Estimated by a model fitted to DFT

compound & space group & case & functional & result \\
\hline
baddeleyite-type HfO2 & - & F on O's site next to P on O's site & estimated HSE06 & pair binding energy (F_O(+1) + P_O(+5) → F_O–P_O(+6)) -0.77 eV \\
alpha-Al2O3 & R-3c & Se on O's site next to Zn on Al's site & surrogate HSE06 & binding energy (positive if they attract) (Se_O(+2) + Zn_Al(0) → Se_O–Zn_Al(+2)) 1.78 eV \\
HfSiO4 & I41/amd & nearest-neighbour configuration of an interstitial H atom and substitutional Zr on the Si site & estimated HSE06 & binding energy (positive if they attract) (Zr_Si(0) + H_i(-1) → Zr_Si–H_i(-1)) 0.64 eV \\
wurtzite ZnO & - & substitutional F on the O sublattice next to N on the O site & ML-predicted HSE06 & binding energy when E_F lies at the valence band's top -1.25 eV \\
4H-SiC & P63mc & vacancy left by a missing C atom paired with substitutional P on the Si site at nearest-neighbour distance & ML-HSE06 & binding energy (positive if they attract) (Fermi level at the valence band's top) -0.62 eV \\
monoclinic ZrO2 & - & interstitial O atom adjacent to C occupying one O site & ML-HSE06 & binding energy (positive if they attract) (C_O(0) + O_i(-2) → C_O–O_i(-2)) 1.39 eV \\
α-quartz SiO2 & - & B_Si-O_i complex & estimated HSE06 & binding energy (attraction positive) for B_Si(0) + O_i(+1) → B_Si–O_i(+1) 2.11 eV \\
wurtzite GaN & - & S at a site normally held by N in the first coordination shell of a single Sb atom replacing Ga & ML-predicted HSE06 & binding energy associated with S_N(+1) + Sb_Ga(+2) → S_N–Sb_Ga(+3) -1.43 eV \\
silicon & - & nearest-neighbour configuration of Pt occupying one Si site and the Fe_i defect & ML-HSE06 & defect-pair binding energy for Pt_Si(-1) + Fe_i(0) → Pt_Si–Fe_i(-1) 0.91 eV \\
rutile GeO2 & - & one Ta atom in place of a host Ge atom paired with a single Be interstitial at nearest-neighbour distance & estimated HSE06 & binding energy (positive if they attract) (between neutral defects) -0.04 eV \\
bixbyite In2O3 & - & As_O-Ni_i complex & surrogate HSE06 & binding energy (attraction positive) for As_O(-1) + Ni_i(+2) → As_O–Ni_i(+1) 1.41 eV \\
2H-AlN & - & Ca on Al's site next to La on Al's site & estimated HSE06 & energy gain upon Ca_Al(+1) + La_Al(+1) → Ca_Al–La_Al(+2) 0.04 eV \\
rhombohedral LaAlO3 & R-3c & Sr-on-La substitution in the first coordination shell of an interstitial Ni atom & estimated HSE06 & charge-neutral pair binding energy 3.71 eV \\
cubic BN & - & In_B-La_B complex & ML-predicted HSE06 & binding energy of the pair in charge state +1 0.44 eV \\
cubic GaAs & - & As on the Ga sublattice next to one Li atom in an interstitial position & estimated HSE06 & binding energy (positive if they attract) (Fermi level at the conduction band's bottom) 0.37 eV \\
bulk 2H-WS2 & - & O atom at an interstitial site beside a Be interstitial & ML-estimated HSE06 & binding energy (attraction positive) for Be_i(0) + O_i(0) → Be_i–O_i(0) 1.77 eV \\
germanium & - & one H atom in an interstitial position with a single Br atom replacing Ge as its nearest neighbour & ML-HSE06 & pair binding energy (Br_Ge(+1) + H_i(+1) → Br_Ge–H_i(+2)) 1.5 eV \\
Hf0.5Zr0.5O2 in hafnia's polar orthorhombic form, with Hf and Zr in alternate (001) planes & - & 1NN complex of La on the Zr sublattice with a single Lu atom replacing Zr & estimated HSE06 & stabilization energy of the pair in La_Zr(+2) + Lu_Zr(0) → La_Zr–Lu_Zr(+2) 0.73 eV \\